compound	symmetry	case	method	remark	result
monolayer tungsten disulfide/amorphous Si0.8Y0.2O1.9 interface	-	-	ML-r²SCAN with hybrid band edges	a learned potential made the glass; this method failed a lab check	conduction-band offset ΔE_c (Si0.8Y0.2O1.9 relative to WS2) 2.47 eV
Cu3PdSbSe5	Pbam	-	ML-r²SCAN+rVV10	-	estimated band gap E_g 0.00 eV
Al	Im-3m	dilute Zr impurity	ML-DFT-r2SCAN	-	enthalpy of dissolution of the solute from its elemental form -1.20 eV
CsSnAs(21-30) surface	P63mc	-	ML-DFT-r2SCAN	-	E_vac − E_VBM 2.62 eV
Ca3Ge2O7(010) surface	Cmc21	-	ML-DFT-r2SCAN	-	E_vac − E_VBM 5.54 eV
Y8Ni2Nb	C2/m	-	ML-DFT-r2SCAN	-	compression modulus 52 GPa
In0.625Ga0.375As/AlAs0.3125Sb0.6875 heterojunction on CdSe(001)	-	-	ML-HSE06 + SOC	this method failed a lab check	valence-band edge of In0.625Ga0.375As above that of AlAs0.3125Sb0.6875 0.01 eV
SrTi2O5	C2/m	at 300 K	ML-DFT-r2SCAN	-	monoisotopic lattice thermal conductivity 2.41 W/m·K
CsScNb2O7(001) surface	P4/mmm	-	ML-r²SCAN+rVV10	-	E_vac − E_VBM 4.34 eV
orthorhombic dicalcium silicide (100)/cubic indium phosphide (111)A heterointerface, fit 2	-	-	ML-r²SCAN+rVV10 with HSE06 band edges	-	valence-band edge of Ca2Si above that of InP 0.70 eV
CaB12	Fm-3m	neutral B vacancy, μ_B at the B-rich limit	ML-DFT-r2SCAN	-	E_f 3.75 eV
TaTi6Sn6W3	Pmn21	-	ML-DFT-r2SCAN	-	estimated band gap E_g 0.00 eV